{"compound": "tetragonal hafnium titanium carbide (HfTiC2)", "space_group": "P4/mmm, tetragonal", "system": "(110) facet", "method": "ML-DFT (PBEsol)", "workfunction [eV]": 4.4}
{"compound": "monoclinic zinc manganese sulfide (Zn4MnS5)", "space_group": "Cm, monoclinic", "method": "ML-r2SCAN meta-GGA", "bulk modulus B_0 [GPa]": 74}
{"compound": "rhombohedral Dy9 Ge2 Ni24 Tm3 Zn6", "space_group": "R-3m, rhombohedral", "system": "pair of Ni_Ge and Ge_Ni antisite defects, charge: 0", "method": "ML-r2SCAN meta-GGA", "swap energy ΔE_swap for two nearby atoms [eV]": 0.7}
{"compound": "monoclinic sodium titanium oxide (Na2TiO3)", "space_group": "Cc, monoclinic", "system": "T = 300 K", "method": "ML-r2SCAN meta-GGA", "isotope-pure lattice thermal conductivity (LTC) [W m-1 K-1]": 4}
{"compound": "orthorhombic zirconium aluminum indium carbide (ZrAl9In2C7)", "space_group": "Ibca, orthorhombic", "method": "ML-optB86b-vdW", "estimated electronic band gap [eV]": 0.0}
{"compound": "hexagonal La3Cu4V2 intermetallic", "space_group": "P-62m, hexagonal", "system": "(20-21) facet", "method": "ML-r2SCAN meta-GGA", "surface energy [J m-2]": 1.1}
{"compound": "Tl2MnAs2S5", "space_group": "Cmce", "method": "ML-r2SCAN meta-GGA", "effective hole mass [m0]": 2.6}
{"compound": "triclinic Ca4 Cs7 N45", "space_group": "P-1, triclinic", "method": "ML-r2SCAN meta-GGA", "effective hole mass [m0]": 21}
{"compound": "orthorhombic calcium silicide (Ca2Si)", "space_group": "Pnma, orthorhombic", "system": "lithium-on-calcium substitution (LiCa)", "method": "ML-HSE06 hybrid DFT", "remark": "further charges may be stable", "charge-state transition level (0/1−) referenced to the VBM [eV]": 0.0}
{"compound": "amorphous As35Ga42Se23", "method": "ML-r2SCAN+rVV10", "remark": "a learned potential made the glass", "volumetric mass density [g cm⁻³]": 5.0}
{"compound": "monoclinic C12 Ge1 Si11", "space_group": "Pm, monoclinic", "method": "ML-HSE06 with spin-orbit coupling", "estimated electronic band gap [eV]": 3.1}
{"compound": "Sn3CeO8", "space_group": "P1", "method": "ML-r2SCAN meta-GGA", "low-frequency dielectric constant": 18}